ML estimates for real and hypothetical materials:

When a CoAl(110) coating on TiO2(110) (rutile structure) is calculated with ML-r2SCAN+rVV10 (remark: this method failed a lab check), the reversible work per unit area to separate the interface into two free surfaces is 1.44 J/m^2. When a Na(110) coating on Al2O3(01−12) (corundum structure) is calculated with ML-r2SCAN+rVV10 (remark: this method failed a lab check), the reversible work per unit area to separate the interface into two free surfaces is 0.76 J/m^2. When a Sb(0001) coating on ThO2(110) (fluorite structure) is calculated with ML-r2SCAN+rVV10 (remark: this method failed a lab check), the reversible work per unit area to separate the interface into two free surfaces is 0.40 J/m^2. We ran ML-r2SCAN+rVV10 on Mo(110) on Ti-ended Ti2SC(0001) (211 MAX structure) (remark: this method failed a lab check) and found that its reversible work per unit area to separate the interface into two free surfaces is 4.74 J/m^2. We ran ML-r2SCAN+rVV10 on a Pd(001) coating on TiAl-terminated Ti3AlN(001) (antiperovskite structure) (remark: this method failed a lab check) and found that its reversible work per unit area to separate the interface into two free surfaces is 4.93 J/m^2. When Pb(111) on Si3N4(10−10) (α-silicon nitride structure) is calculated with ML-r2SCAN+rVV10 (remark: this method failed a lab check), the reversible work per unit area to separate the interface into two free surfaces is 1.18 J/m^2. We ran ML-r2SCAN+rVV10 on a Cu(001) coating on KBr(001) (rock salt structure) (remark: this method failed a lab check) and found that its reversible work per unit area to separate the interface into two free surfaces is 0.43 J/m^2. We ran ML-r2SCAN+rVV10 on an Al(111) coating on MgWO4(−111) (wolframite structure) (remark: this method failed a lab check) and found that its reversible work per unit area to separate the interface into two free surfaces is 0.87 J/m^2. We ran ML-r2SCAN+rVV10 on a Rh(001) coating on TiB(210) (FeB structure) (remark: this method failed a lab check) and found that its reversible work per unit area to separate the interface into two free surfaces is 5.47 J/m^2. When a Rh(111) coating on Ta2C(01−11) (anti-CdI2 structure) is calculated with ML-r2SCAN+rVV10 (remark: this method failed a lab check), the reversible work per unit area to separate the interface into two free surfaces is 4.93 J/m^2. When a Pt(111) coating on Zr-terminated Zr2SnC(0001) (211 MAX structure) is calculated with ML-r2SCAN+rVV10 (remark: this method failed a lab check), the reversible work per unit area to separate the interface into two free surfaces is 5.87 J/m^2. We ran ML-r2SCAN+rVV10 on NiAl(110) on ReO3(110) (rhenium trioxide structure) (remark: this method failed a lab check) and found that its reversible work per unit area to separate the interface into two free surfaces is 1.31 J/m^2. We ran ML-r2SCAN+rVV10 on a Pd(001) coating on Mo2N(101) (anti-anatase structure) (remark: this method failed a lab check) and found that its reversible work per unit area to separate the interface into two free surfaces is 3.67 J/m^2. We ran ML-r2SCAN+rVV10 on a W(110) coating on ZrO2(101) (tetragonal zirconia structure) (remark: this method failed a lab check) and found that its reversible work per unit area to separate the interface into two free surfaces is 1.89 J/m^2. When a Ru(0001) coating on ZnO(10−10) (wurtzite structure) is calculated with ML-r2SCAN+rVV10 (remark: this method failed a lab check), the reversible work per unit area to separate the interface into two free surfaces is 1.94 J/m^2. When an Ir(001) coating on LiNbO3(11−20) (lithium niobate structure) is calculated with ML-r2SCAN+rVV10 (remark: this method failed a lab check), the reversible work per unit area to separate the interface into two free surfaces is 1.64 J/m^2.